Machine-learning estimates for possibly hypothetical materials:

[ML-r2SCAN+rVV10] PdTe2/1L-ZrNCl contact: unrelaxed work of separation W_sep = 0.20 J m-2
[ML-r2SCAN+rVV10] Ti2CCl2/1L-MoS2 contact: unrelaxed work of separation W_sep = 0.30 J m-2
[ML-r2SCAN+rVV10] monolayer SnS on Zn(10-10): unrelaxed work of separation W_sep = 0.52 J m-2
[ML-r2SCAN+rVV10] Hf(0001)/1L-PtTe2 contact: unrelaxed work of separation W_sep = 2.05 J m-2
[ML-r2SCAN+rVV10] CoSi2(110)/1L-MoSi2N4 contact: unrelaxed work of separation W_sep = 0.34 J m-2
[ML-r2SCAN+rVV10] monolayer PtS2 on TaN(110): unrelaxed work of separation W_sep = 4.00 J m-2
[ML-r2SCAN+rVV10] Co(10-10)/1L-h-BN contact: unrelaxed work of separation W_sep = 0.53 J m-2
[ML-r2SCAN+rVV10] Ti(0001)/1L-GaS contact: unrelaxed work of separation W_sep = 5.99 J m-2
[ML-r2SCAN+rVV10] monolayer TiS3 on Y(0001): unrelaxed work of separation W_sep = 6.11 J m-2
[ML-r2SCAN+rVV10] monolayer phosphorene on Tl(0001): unrelaxed work of separation W_sep = 0.54 J m-2
[ML-r2SCAN+rVV10] ZrSiSe/1L-HfS2 contact: unrelaxed work of separation W_sep = 0.25 J m-2
[ML-r2SCAN+rVV10] monolayer MoTe2 on Sn(100): unrelaxed work of separation W_sep = 0.42 J m-2